Estimates for ideal, clean interfaces

Ni3Si(100) [Pm-3m] on top of ZrO2(001) [P42/nmc]
functional: estimated r2SCAN+rVV10
remark: this method failed a lab check: work of separation
work of separation W_sep: 2.1 J m-2

ScRh3(100) [Pm-3m] on top of Zr(0001) [P63/mmc]
functional: estimated r2SCAN+rVV10
work of separation W_sep: 6 J m-2